# Learned estimates of DFT results for possibly hypothetical materials (not first-principles results)

Compound, Method, Remark, Total dielectric constant (electronic + ionic)
amorphous indium zinc tungsten oxide (In0.68Zn0.22W0.1O1.54), ML-r2SCAN meta-GGA, a learned potential made the glass, 17.0
amorphous Sb51Ga31Zn18 oxide, ML-r2SCAN meta-GGA, a learned potential made the glass, 13.7
amorphous Sn64Ge20Zn16 oxide, ML-r2SCAN meta-GGA, a learned potential made the glass, 13.5
"amorphous Te-Se-Ga-Ge (31 at.% Se, 25 at.% Ga and 6 at.% Ge, balance Te)", ML-r2SCAN meta-GGA, a learned potential made the glass, 17.7